To the reader: each result here is what a machine-learned model estimates the named functional would give, not a calculation or measurement. Some random noise has been added.

Result for the Y5Ge3/Si(001) interface with the Ta_i defect (remark: an idealized interface), ML-predicted r2SCAN level, segregation energy (negative when the best interface site is more stable than a site inside the semiconductor): -1.88 eV.
The best-site segregation energy obtained with ML-predicted r2SCAN for a single vanadium interstitial placed at the amorphous Tm0.7Al0.3O0.91N0.39-on-SiGe3(001) interface (remark: an idealized interface; a learned potential made the glass) is -5.8 eV.
The value we adopt for the ML-predicted HSE06 sequential binding energy (energy with which the preformed neutral cluster holds one further neutral interstitial) of the Nb interstitial trapped by the vacancy-centred Zn3V cluster in germanium is 1.8 eV.
According to ML-predicted r2SCAN, the best-site segregation energy for interstitial Zr at the interface of Si(001) with an overlayer of CaGe (remark: an idealized interface) equals -1.1 eV.
The short answer is that the ML-predicted HSE06 defect-pair binding energy (all species neutral, positive for attraction) for an extra Cl atom between lattice sites and one Ti atom in place of a host Zn atom side by side in wurtzite ZnO is 2.62 eV.
Estimated relaxed work of separation (impurity left on the energetically preferred surface) for Bi(0001) bonded to WO3(-101) (monoclinic tungsten trioxide structure) with Zr at a coverage of 1.83 ML in between (remark: this method failed a lab check: a work of adhesion's change between two substrates) (ML-predicted r2SCAN+rVV10): 1.1 J/m2.
With the ML-predicted r2SCAN functional, the segregation energy (negative when the best interface site is more stable than a site inside the semiconductor) for Bi occupying one Ge site at the interface that Ge(001) forms with PdSi (remark: an idealized interface) works out to -1.23 eV.
For the solute segregation energy (energy with the dopant at its preferred interface site less that with it in the semiconductor) for an extra Pd atom between lattice sites in the interfacial region of IrGe/SiGe(110) (remark: an idealized interface), the ML-predicted r2SCAN value is about -1.4 eV.
Our ML-predicted r2SCAN estimate of the interface segregation energy (lowest-energy interface site minus semiconductor bulk site) for the Os/Si(111) interface with an interstitial Li atom (remark: an idealized interface) is about -0.5 eV.
What does ML-predicted HSE06 give for the interstitial binding energy (relative to the existing neutral cluster and a distant neutral interstitial, positive if bound) of interstitial Ta added to a vacancy whose nearest neighbours include four As in Si (Fd-3m)? about 1.0 eV.
System: a substitutional P atom where Y5Ge3 (Mn5Si3 type) meets Si(001) (remark: an idealized interface); functional: ML-predicted r2SCAN; bulk-to-interface segregation energy: -1.06 eV.
Entry for a single Cl interstitial adjacent to B at a site normally held by Ge in Ge (Fd-3m): ML-predicted HSE06 binding energy (neutral pair relative to its separate neutral parts, positive if bound) = 0.8 eV.
For the Br_As substitutional defect directly beside the Ag interstitial in AlAs (remark: all defects neutral), the defect-defect binding energy expected from ML-predicted HSE06 is 0.1 eV.
The short answer is that the ML-predicted HSE06 neutral-interstitial binding energy for the complex formed when a single Co interstitial joins a vacancy with three Se on neighbouring lattice sites in Ge (Fd-3m) is 2.3 eV.
For Cu(001) in contact with SiC(11-20) (4H structure) across an interface containing B at a dose of 9.3e14 cm^-2 (remark: not checked against measurements), ML-predicted r2SCAN gives the work of separation (relaxed separated slabs minus the joined interface, per unit area, with the impurity on its preferred side) as 2.53 J/m².
Our ML-predicted r2SCAN estimate of the work of separation (relaxed separated slabs minus the joined interface, per unit area, with the impurity on its preferred side) for the Cu(111)/TiSi-ended Mn5Si3-type Ti5Si3(10-11) interface after the addition of 5.7e14 Zr atoms per square centimetre (remark: not checked against measurements) is about 2.9 J/m2.
